Estimated by a model fitted to DFT

With ML-r²SCAN, we obtain for interstitial vanadium diffusion in β-Si3N4 (q = 0) a migration barrier of 0.7 eV.
With surrogate HSE06, we obtain for interstitial Sn diffusion in rock-salt MgO (q = 0) a migration barrier of 0.64 eV.
Calculations on interstitial Ar diffusion in rhombohedral YOF (q = 0) with ML-predicted HSE06 yield a migration barrier of 1.43 eV.
With estimated r²SCAN, we obtain for interstitial S diffusion in zinc-blende ZnTe (q = 0) a migration barrier of 0.58 eV.
Calculations on interstitial Fe diffusion in bixbyite Sc2O3 (q = +3) with ML-predicted r²SCAN yield a migration barrier of 1.62 eV.
With ML-predicted HSE06, we obtain for diffusion of Ti-site Fe via Ti vacancies in anatase TiO2 (q = -4) a migration barrier of 2.17 eV.
With ML-estimated HSE06, we obtain for diffusion of S-site N via S vacancies in zinc-blende ZnS (q = +3) a migration barrier of 1.83 eV.
Calculations on diffusion of O-site N via O vacancies in bixbyite In2O3 (q = -1) with ML-predicted r²SCAN yield a migration barrier of 2.38 eV.
Calculations on interstitial Ge diffusion in cuprite Cu2O (q = +2) with surrogate r²SCAN yield a migration barrier of 0.67 eV.
With ML-r²SCAN, we obtain for Fe migration by the interstitial mechanism in GaAs (F-43m) (zinc-blende, charge +2) a migration barrier of 0.57 eV.
With ML-predicted r²SCAN, we obtain for diffusion of O-site Te via O vacancies in tetragonal ZrO2 (q = 0) a migration barrier of 3.77 eV.
Calculations on diffusion of La-site Cd via La vacancies in hexagonal La2O3 (q = -4) with ML-predicted r²SCAN yield a migration barrier of 1.48 eV.
Calculations on diffusion of C-site Y via C vacancies in diamond-cubic C (q = +1) with ML-predicted HSE06 yield a migration barrier of 10.25 eV.
Calculations on interstitial Br diffusion in bulk 2H-WSe2 (q = +3) with ML-predicted r²SCAN yield a migration barrier of 1.29 eV.
Calculations on diffusion of Ge-site Cl via Ge vacancies in diamond-cubic Ge (q = +1) with ML-r²SCAN yield a migration barrier of 1.57 eV.
With ML-predicted r²SCAN, we obtain for F migration by the vacancy mechanism in Nb (Im-3m) (bcc, on Nb's site, paired with a vacancy of Nb) a migration barrier of 1.05 eV.
Calculations on diffusion of N-site Cu via N vacancies in rock-salt ZrN with ML-estimated r²SCAN yield a migration barrier of 3.52 eV.
Calculations on interstitial Mo diffusion in α-quartz GeO2 (q = +2) with ML-r²SCAN yield a migration barrier of 1.16 eV.
With surrogate r²SCAN, we obtain for As migration by the interstitial mechanism in ZrSiO4 (I41/amd) (zircon-type, charge +5) a migration barrier of 1.5 eV.
With ML-r²SCAN, we obtain for interstitial Ti diffusion in wurtzite AlN (q = +3) a migration barrier of 2.03 eV.
With surrogate r²SCAN, we obtain for interstitial Ta diffusion in θ-Al2O3 (q = 0) a migration barrier of 0.83 eV.
Calculations on interstitial Ru diffusion in hexagonal BN (q = 0) with ML-estimated HSE06 yield a migration barrier of 0.37 eV.
With ML-predicted HSE06, we obtain for diffusion of Hf-site Re via Hf vacancies in polar orthorhombic HfO2 (q = -1) a migration barrier of 3.1 eV.
Calculations on F migration by the interstitial mechanism in SiO2 (P3221) (α-quartz, charge +1) with estimated r²SCAN yield a migration barrier of 1.45 eV.